Ca3Al2B28C3 (P1) was studied in ML-r²SCAN, where its largest clamped film e31f equals 0.56 C/m².
Within ML-r²SCAN, Zn2AlO2N (Cmc21) is found to have a largest clamped film e31f of 0.97 C/m².
Within ML-r2SCAN+rVV10 and r2SCAN, FeV2S6 (Cm) is found to have a largest clamped film e31f of 0.76 C/m².
LaAlWO6 (P312) was studied in ML-r²SCAN, where its largest clamped film e31f equals 0.92 C/m².
Ag5VO4F2 (Amm2) was studied in ML-r²SCAN, where its largest clamped film e31f equals 0.77 C/m².
Within ML-r²SCAN, CdZrWO6 (P42nm) is found to have a largest clamped film e31f of 0.322 C/m².
Within ML-r2SCAN+rVV10 and r2SCAN, Sm3InS6 (Cmc21) is found to have a largest clamped film e31f of 0.185 C/m².
CaSmMgNbO6 (Pc) was studied in ML-r²SCAN, where its largest clamped film e31f equals 0.42 C/m².
ScPdSb (F-43m) was studied in ML-r²SCAN, where its largest clamped film e31f equals 0.153 C/m².
NiAlCrO4 (P4122) was studied in ML-r2SCAN+U and HSE06, where its largest clamped film e31f equals 0.0197 C/m².
Within ML-PBEsol+U, LaRhSnO6 (P312) is found to have a largest clamped film e31f of 0.68 C/m².
Within ML-r²SCAN, Be24AsC9N3 (P1) is found to have a largest clamped film e31f of 0.46 C/m².
Ba3Ga2HfO9 (C2) was studied in ML-r2SCAN+U and HSE06, where its largest clamped film e31f equals 0.73 C/m².
Mg4Cd2Mo9O24 (P1) was studied in ML-r2SCAN+U, where its largest clamped film e31f equals 0.49 C/m².
CaYAsTe (R3m) was studied in ML-r2SCAN+rVV10 and r2SCAN, where its largest clamped film e31f equals 0.114 C/m².
Within ML-r²SCAN, Cu6CaWS8 (F-43m) is found to have a largest clamped film e31f of 0.176 C/m².